amorphous indium zinc titanium oxide (In0.5Zn0.44Ti0.06O1.31) by ML-DFT (r2SCAN) (remark: a learned potential made the glass) => low-frequency dielectric constant 16
amorphous Si-K-O (cation ratio Si:K = 81:19) by ML-DFT (r2SCAN) (remark: a learned potential made the glass) => low-frequency dielectric constant 5.0
amorphous Hf64N21Si7Sr8 oxide by ML-DFT (r2SCAN) (remark: a learned potential made the glass) => low-frequency dielectric constant 16
amorphous Ba75In9Sr8Zn8 oxide by ML-DFT (r2SCAN) (remark: a learned potential made the glass) => low-frequency dielectric constant 17
amorphous Fe7H3 (density 2.133 g/cm³) by ML-DFT (r2SCAN) (remark: a learned potential made the glass) => low-frequency dielectric constant 13
amorphous Si44H41N15 at 2.341 g/cm³ by ML-DFT (r2SCAN) (remark: a learned potential made the glass) => low-frequency dielectric constant 10
amorphous B68Ba18Al14 oxide by ML-DFT (r2SCAN) (remark: a learned potential made the glass) => low-frequency dielectric constant 6.7
amorphous Sn46Al21Ga18Ge15 oxide by ML-DFT (r2SCAN) (remark: a learned potential made the glass) => low-frequency dielectric constant 12
amorphous Nb70Ti17Ta13 oxide by ML-DFT (r2SCAN) (remark: a learned potential made the glass) => low-frequency dielectric constant 25
amorphous Co58Si19Ti12Ga11 oxide by ML-DFT (r2SCAN) (remark: a learned potential made the glass) => low-frequency dielectric constant 11
amorphous Bi-doped La2O3 (13 cation % Bi) by ML-DFT (r2SCAN) (remark: a learned potential made the glass) => low-frequency dielectric constant 26
amorphous Si-Na-B-O (cation ratio Si:Na:B = 81:12:7) by ML-DFT (r2SCAN) (remark: a learned potential made the glass) => low-frequency dielectric constant 4.4
amorphous Al-Ti-Ta-O (cation ratio Al:Ti:Ta = 87:10:3) by ML-DFT (r2SCAN) (remark: a learned potential made the glass) => low-frequency dielectric constant 10
amorphous BLaAlON (31.1 at.% B, 5.9 at.% La, 5 at.% Al, 48.2 at.% O and 9.9 at.% N) by ML-DFT (r2SCAN) (remark: a learned potential made the glass) => low-frequency dielectric constant 8
amorphous H37C32Si26O5 at 2.309 g/cm³ by ML-DFT (r2SCAN) (remark: a learned potential made the glass) => low-frequency dielectric constant 6.7
amorphous In-Nb-O (cation ratio In:Nb = 96:4) by ML-DFT (r2SCAN) (remark: a learned potential made the glass) => low-frequency dielectric constant 17
amorphous Si78B15Sr7 oxide by ML-DFT (r2SCAN) (remark: a learned potential made the glass) => low-frequency dielectric constant 4.5
amorphous Se-Al (46 at.% Al, balance Se) by ML-DFT (r2SCAN) (remark: a learned potential made the glass) => low-frequency dielectric constant 10
amorphous Si58P40B2 oxynitride with 58% N by ML-DFT (r2SCAN) (remark: a learned potential made the glass) => low-frequency dielectric constant 6.7
amorphous Hf64Co21Zr15 oxide by ML-DFT (r2SCAN) (remark: a learned potential made the glass) => low-frequency dielectric constant 20
amorphous tantalum aluminum oxide (Ta0.6Al0.4O2.1) by ML-DFT (r2SCAN) (remark: a learned potential made the glass) => low-frequency dielectric constant 13
amorphous Si-Sb (36 at.% Sb, balance Si) by ML-DFT (r2SCAN) (remark: a learned potential made the glass) => low-frequency dielectric constant 18
amorphous SiC0.296N0.556 (density 2.466 g/cm³) by ML-DFT (r2SCAN) (remark: a learned potential made the glass) => low-frequency dielectric constant 11
amorphous IGTO (Sn:Ga:In = 64:19:17) by ML-DFT (r2SCAN) (remark: a learned potential made the glass) => low-frequency dielectric constant 14